Formula  Symmetry  Theory  αh
hexagonal Ga12O17  P6_3mc  ML-r²SCAN  6.4
monoclinic tristrontium diphosphide (Sr3P2)  C2/m  ML-r²SCAN+rVV10 and r²SCAN  2.42